Output of a DFT surrogate for materials that may not exist (not simulated directly)

Formula & Space group & System & Method & Remark & Result \\
\hline
single-layer ZrS3 supported on ZrSiS & - & - & ML-r2SCAN+rVV10 & - & unrelaxed interfacial cleavage energy 0.3 J/m² \\
As4TeY5 & Immm & (010) face & ML-r2SCAN+rVV10 & - & WF 3.4 eV \\
ClO8Si2Sm3 & Pnma & V_O⁰, oxygen-rich environment & ML-DFT (r2SCAN) & - & E_f 6.0 eV \\
AgAu4Pd & C2/m & (001) face & ML-DFT (r2SCAN) & - & WF 5.0 eV \\
ZrMo2(111) [Fd-3m] with an Ag(111) [Fm-3m] overlayer & - & - & ML-r2SCAN+rVV10 & this method failed a lab check & work per unit area to separate the interface into two free surfaces 3.1 J/m² \\
CdO6Sr2W & Fm-3m & W vacancy hopping, ion charge: 3, path: the easiest & ML-HSE06 on a learned potential's paths & - & E_mig 2.9 eV \\
Ar(100) [Fm-3m] with a LiF(100) [Fm-3m] overlayer & - & - & ML-r2SCAN+rVV10 & this method failed a lab check & work per unit area to separate the interface into two free surfaces 0.1 J/m² \\
Li2Mo2Se3 & P-1 & at 300 K & ML-DFT (r2SCAN) & - & lattice contribution to thermal conductivity in the isotopically pure limit 3.1 W/(m·K) \\
Rh in Cu at 900 K & - & - & ML-DFT (r2SCAN) & - & grain boundary segregation free energy -0.1 eV \\
Mg3P4Pd3Sc2 & C2/m & (11-3) face & ML-DFT (r2SCAN) & - & ΔE_H* (r2SCAN) -0.3 eV \\
Ruddlesden–Popper Ba3O7Zr2 & - & - & ML-DFT (r2SCAN) & without LO-TO splitting & maximum zone-center phonon frequency (no LO-TO splitting) 656 1/cm \\
In2RuY8 & C2/m & - & ML-DFT (r2SCAN) & - & enthalpy of formation -0.3 eV/atom \\
Ca2MoO6Zr & P21/c & - & ML-r2SCAN+U & without LO-TO splitting & maximum zone-center phonon frequency (no LO-TO splitting) 776 1/cm \\
AuGaPd2 & I4/mmm & (001) face & ML-RPBE & - & DFT-RPBE adsorption energy E_ads of H 0.0 eV \\
glassy Si28As9Se63 & - & - & an ML model of a learned potential & - & mass per unit volume 3.2 g/cm³ \\
glassy 32Al2O3-46.3TiO2-17.7SiO2-4.1Ta2O5 (mol%) & - & - & ML-DFT (r2SCAN) & a learned potential made the glass & predicted band gap E_g including band-tail states 3.1 eV \\